Surrogate-model predictions

According to ML-predicted HSE06, S on O's site next to interstitial vanadium (V, which isn't a vacancy) in HfO2 (Pca21) has an association energy for S_{O}^{×} + vanadium_{i}′′′ -> (S_{O}–vanadium_{i})′′′ (energy cost of separating the pair) of 0.68 eV. According to ML-predicted HSE06, a nearest-neighbor pair of an extra, interstitial K atom and Cu substituting for In in zinc-blende InP has an energy released by the reaction Cu_In(-1) + K_i(+1) → Cu_In–K_i(0) of 0.59 eV. According to surrogate HSE06, Al substituting for Zn paired with a S atom occupying an O site in wurtzite ZnO has a binding energy (positive if they attract) (Fermi level at the conduction band's bottom) of -0.33 eV. According to ML-HSE06, Ag on Si's site next to interstitial Na in diamond cubic Si (Fd-3m) has a fixed-charge binding energy for Ag_Si(-1) + Na_i(+1) → Ag_Si–Na_i(0) of 0.79 eV. At the ML-HSE06 level, the -2 state of diffusing C interstitials in orthorhombic Si2N2O shows an energy barrier for diffusion (excluding formation) of 1.97 eV. At the ML-estimated HSE06 level, the As_O-Mn_i pair in cuprite Cu2O shows a binding energy in the neutral charge state of 1.81 eV. At the surrogate HSE06 level, a complex of Be in place of one Zr atom and Ge in place of one Zr atom in monoclinic ZrO2 (P21/c) shows a fixed-charge binding energy (q = 0) of 0.79 eV. At the ML-predicted HSE06 level, the C_O-F_i pair in rutile SnO2 shows a E_B (neutral) of 2.98 eV. According to estimated HSE, a pair made of a vanadium dopant on a Si site and a Ti dopant on a Si site in 4H-SiC (P6₃mc, hexagonal) (remark: shallow levels aren't counted) has an acceptor ionization energy (0/-) of 1.99 eV. At the ML-estimated HSE06 level, Mo migration by the interstitial mechanism in WSe2 (P63/mmc) (bulk 2H, charge +1) shows a migration energy of 1.37 eV. At the ML-HSE06 level, Ba on Ga's site next to Y on Ga's site in cubic GaP (remark: shallow levels aren't counted) shows a transition level above valence band (0/-1) of 0.55 eV. According to estimated HSE06, C substituting for As directly beside Cu on the B sublattice in cubic BAs (F-43m) has a binding energy (positive if they attract) (Fermi level at the conduction band's bottom) of -0.59 eV. At the ML-predicted r2SCAN level, the C_N–V_N complex, q = +2 in Si3N4 (β-phase) shows a migration energy of 4.13 eV. At the ML-estimated r2SCAN level, substitutional Sb on the Ag sublattice diffusing with a Ag vacancy in fcc Ag shows an energy barrier for diffusion (excluding formation) of 0.58 eV. According to ML-predicted HSE06, the first-neighbour pair formed by one K atom in place of a host Ga atom and a single F atom replacing As in zinc-blende GaAs has a reaction energy gain for F_As(+2) + K_Ga(-2) → F_As–K_Ga(0) of 2.83 eV. At the surrogate HSE06 level, the Mg_B-V_N complex in cubic BN shows a neutral-state association energy of 7.07 eV. According to ML-predicted r2SCAN, interstitially diffusing S in charge state +2 in Sc2O3 (Ia-3) (bixbyite) has a migration energy of 1.57 eV. At the ML-HSE06 level, the Li interstitial immediately neighbouring Br occupying one O site in anatase TiO2 shows a binding energy (attraction positive) for Br_O(+1) + Li_i(+1) → Br_O–Li_i(+2) of -0.06 eV. According to ML-predicted HSE06, one Ba atom in place of a host Si atom in the first coordination shell of one H atom in an interstitial position in HfSiO4 (I41/amd) has a fixed-charge binding energy for Ba_Si(-1) + H_i(+1) → Ba_Si–H_i(0) of 1.46 eV. According to ML-predicted HSE06, the 1NN complex of the Ag_Al substitutional defect with a single F atom replacing O in α-Al2O3 (R-3c) has a pair binding energy at total charge 0 of 1.12 eV. At the ML-predicted HSE06 level, As on O's site next to O on In's site in InGaZnO4 (P2/m) (an ordered alloy) (remark: shallow levels aren't counted) shows an energy of the 0/-1 transition below the conduction band bottom of 0.44 eV. According to ML-predicted HSE06, beryllium at an aluminum site next to an In_Al substitution in wurtzite AlN (remark: shallow levels aren't counted) has a E(0/-1) − E_VBM of 1.03 eV. At the surrogate HSE06 level, As on N's site next to Hf on Ga's site in wurtzite GaN (remark: shallow levels aren't counted) shows a +2/+1 thermodynamic level (from VBM) of 0.04 eV. According to ML-estimated HSE06, substitutional Be on the Cd site paired with N substituting for Te at nearest-neighbour distance in zinc-blende CdTe (F-43m) has a binding energy (positive if they attract) (between neutral defects) of -0.21 eV. At the surrogate HSE06 level, Be in place of one C atom paired with a Na_i interstitial in C (Fd-3m) shows a stabilization energy of the pair in Be_C(0) + Na_i(+1) → Be_C–Na_i(+1) of 1.81 eV. At the ML-r2SCAN level, interstitial Au [+1] in zinc-blende AlAs shows a migration barrier of 0.43 eV. According to estimated r2SCAN, interstitially diffusing N [-3] in CaF2 (Fm-3m) (fluorite-type) has a long-range migration barrier of 1.52 eV. At the surrogate HSE06 level, the I_O-O_In pair in bixbyite In2O3 shows an energy gain upon I_O(+2) + O_In(+2) → I_O–O_In(+4) of 1.05 eV. At the surrogate HSE06 level, C on Zn's site next to a vacancy of Zn in ZnTe (F-43m) (remark: shallow levels aren't counted) shows a CBM-referenced depth of ε(0/-2) of 0.81 eV. At the estimated HSE06 level, Ca on the Mo site beside Ag in place of one Mo atom in 2H-MoS2 (P63/mmc) (remark: shallow levels aren't counted) shows a (-2/-3) level measured from the valence band maximum of 1.26 eV. At the surrogate HSE06 level, the nearest-neighbour pair of H occupying one Ge site and Y at a site normally held by Ge in Ge-I shows a reaction energy gain for H_Ge(-3) + Y_Ge(-1) + h⁺ → H_Ge–Y_Ge(-3) of 0.59 eV. At the ML-predicted HSE06 level, one Br atom in place of a host O atom with the V_Si defect as its nearest neighbour in alpha-quartz SiO2 (P3221) (remark: shallow levels aren't counted) shows a E(-2/-3) − E_VBM of 6.1 eV.